Surrogate-model predictions

Calculations on the +1 state of the Hf interstitial in wurtzite AlN with ML-estimated r2SCAN yield a migration barrier of 1.67 eV.
Calculations on a nearest-neighbor pair of an iron atom at an interstitial site and substitutional fluorine on the carbon sublattice in 4H-SiC [P63mc] with ML-HSE06 yield a binding energy of the pair in charge state 0 of 1.96 eV.
Calculations on an extra F atom between lattice sites and an extra Fe atom between lattice sites on neighbouring sites in α-Al2O3 with ML-predicted HSE06 yield a binding energy (positive if they attract) (Fermi level at the conduction band's bottom) of 0.41 eV.
With ML-estimated HSE06, we obtain for the first-neighbour pair formed by In substituting for B and Ti occupying one B site in cubic BN (remark: shallow levels aren't counted) a 0/-1 level, VBM-referenced of 4.91 eV.
With ML-HSE06, we obtain for I on interstitial sites with charge -1 in MgO (rock-salt) a migration enthalpy of 1.64 eV.
Calculations on the Ge_In substitutional defect next to one Mn atom in place of a host Ga atom in CuAu-I ordered InGaAs2 (an ordered alloy) with ML-HSE06 yield a fixed-charge binding energy (q = 0) of 0.3 eV.
With ML-HSE06, we obtain for a nearest-neighbor pair of a F atom at an interstitial site and a Co interstitial in wurtzite GaN (remark: shallow levels aren't counted) an energy of the +2/+1 transition above the valence band top of 0.61 eV.
With ML-predicted HSE06, we obtain for the Ga_W-Na_i pair in bulk 2H-WS2 an energy lowering upon pairing, Ga_W(-2) + Na_i(+1) → Ga_W–Na_i(-1) of 1.01 eV.
Calculations on Ba on Zr's site next to W on Zr's site in monoclinic ZrO2 with estimated HSE06 yield a binding energy at E_F = the host's own trapped hole's level of -0.33 eV.
Calculations on a missing O atom beside a Sn atom occupying a Sc site in bixbyite Sc2O3 with ML-HSE06 (remark: shallow levels aren't counted) yield a +3/+1 ionization level above the VBM of 2.93 eV.
With ML-predicted HSE06, we obtain for a complex of a Ba_Hf substitution and a Si atom occupying an O site in monoclinic HfO2 a complex binding energy, Ba_Hf(-2) + Si_O(+6) → Ba_Hf–Si_O(+4) of 4.37 eV.
With ML-estimated r2SCAN, we obtain for the Nb_C–V_C complex in TaC (rock-salt) a migration energy of 4.19 eV.